compound, space group, theory, spectral reflectance R(λ) at 633 nm [%]
Y5Sb2, Cmcm, ML-r²SCAN, 42
CaGa2Sb2, P4/nmm, ML-r²SCAN, 52
Ca3ScGe3, C2/m, ML-r²SCAN, 42
La2RhPt3Ge4, P-4m2, ML-r²SCAN, 50
GeSbTe3, P21/m, ML-r²SCAN+rVV10, 53
Ca3YMg3Si3Pd15, P21/c, ML-r²SCAN, 59
Hf4ZrC4, I4/m, ML-r²SCAN, 46
Y8P3OIn4, R-3m, ML-r²SCAN, 41
La5P4Ba, Immm, ML-r²SCAN+rVV10, 22
MgNiRhGe, F-43m, ML-r²SCAN, 44
SrMg4Co8Si, P4mm, ML-r²SCAN, 59
Ge6CuIn5, Immm, ML-r²SCAN, 67
Zr3Ir2CuZnGa2, Amm2, ML-r²SCAN, 56
Ca3Au2As2, C2/m, ML-r²SCAN+rVV10, 35
Cu4NiZn, P6/mmm, ML-r²SCAN, 67
Mo5Ir3, P63/m, ML-r²SCAN, 62
Zr6NbZn5, Immm, ML-r²SCAN, 55
La3Ga4P4, Immm, ML-r²SCAN, 47
MgCu2In2, P-3m1, ML-r²SCAN, 58
Y2Zn5Fe5Co2Ag4, Pmma, ML-r²SCAN, 61
BaOCo2N2, Cm, ML-r²SCAN, 39
LaAlMg2, P4/mmm, ML-r²SCAN, 64
Hf2MoCd, P4/mmm, ML-r²SCAN, 45
BaPd6Sn4, P-6m2, ML-r²SCAN, 54
Y2Cu12Zr7, P-3, ML-r²SCAN, 58
Sn8Pt24RhAu3, I4, ML-r²SCAN, 63
Cu6SnIr2Pd4, I4mm, ML-r²SCAN, 64
Mg5ZnGa5Au, Pbam, ML-r²SCAN, 75
ZrGeZn5, P4/mmm, ML-r²SCAN, 52
AgIr5, Cm, ML-r²SCAN, 73
Mg2CuAl8, P4/mmm, ML-r²SCAN, 80
SrY2Al3, P4/mmm, ML-r²SCAN, 59